{"compound": "monolayer SnSe2 on In(101)", "method": "ML-r2SCAN+rVV10", "rigid work of separation [J/m2]": 0.88}
{"compound": "monolayer h-BN on Co(10-10)", "method": "ML-r2SCAN+rVV10", "rigid work of separation [J/m2]": 0.53}
{"compound": "single-layer phosphorene supported on TaN(110)", "method": "ML-r2SCAN+rVV10", "rigid work of separation [J/m2]": 3.23}
{"compound": "monolayer HfSe2 on Cu(110)", "method": "ML-r2SCAN+rVV10", "rigid work of separation [J/m2]": 1.00}
{"compound": "single-layer PtTe2 supported on ZrSiSe", "method": "ML-r2SCAN+rVV10", "rigid work of separation [J/m2]": 0.32}
{"compound": "single-layer PtTe2 supported on Cr(100)", "method": "ML-r2SCAN+rVV10", "rigid work of separation [J/m2]": 3.01}
{"compound": "single-layer ZrS3 supported on Sb(01-12)", "method": "ML-r2SCAN+rVV10", "rigid work of separation [J/m2]": 0.34}
{"compound": "single-layer WSSe (Se side down) supported on AuAl2(111)", "method": "ML-r2SCAN+rVV10", "rigid work of separation [J/m2]": 0.48}